Rough figures, taken from calculations and perturbed at random.

Density functional theory with approximate r2SCAN puts the E_bind (positive means attraction) for (Ge_Ga-H_i)^{×} from Ge_Ga^{•} + H_i′ for a complex of an interstitial hydrogen atom and a germanium-on-gallium substitution in GaN at about 0.63 eV.
The table lists the approximate HSE06 E_bind (positive means attraction) for E_F at the CBM for a complex of a silicon-on-boron substitution and a silicon-on-boron substitution in cubic BN as about 1.97 eV.
For a complex of an oxygen self-interstitial and a tin-on-indium substitution in cubic In2O3, the E_bind (positive means attraction) for (Sn_In-O_i)^{••} from Sn_In^{•} + O_i^{•} expected from approximate HSE06 is -0.29 eV.
Applied to a complex of a chlorine-on-oxygen substitution and a carbon-on-oxygen substitution in beta-Ga2O3 (remark: C_O–Cl_O(+5) may not be converged; the host may rearrange around C_O–Cl_O(+5)), approximate PBE0 gives the E_bind (positive means attraction) for (C_O-Cl_O)^{•••••} from C_O^{••••} + Cl_O^{•} as -1.66 eV.
The value we adopt for the approximate HSE06 E_bind (positive means attraction) for (N_S-V_W)^{×} from N_S^{×} + V_W^{×} of a complex of a tungsten vacancy and a nitrogen-on-sulfur substitution in 2H-WS2 (P6_3/mmc) is about -0.2 eV.
The approximate PBE0 result for the E_bind (positive means attraction) for (W_Hf-O_i)^{••} from W_Hf^{••} + O_i^{×} of W on Hf's site next to interstitial O in HfZrO4 (Pc, an ordered alloy) is about -0.21 eV.
The predicted E_bind (positive means attraction) for (C_O-Ta_Hf)^{•••} from C_O^{••} + Ta_Hf^{•} for a complex of a tantalum-on-hafnium substitution and a carbon-on-oxygen substitution in m-HfO2, using approximate HSE06, is about 0.0 eV.
In the case of a complex of a silicon-on-germanium substitution and an aluminum-on-germanium substitution in alpha-quartz GeO2, the E_bind (positive means attraction) for (Al_Ge-Si_Ge)^{•} from Al_Ge^{•} + Si_Ge^{×} from approximate r2SCAN is about 0.1 eV.
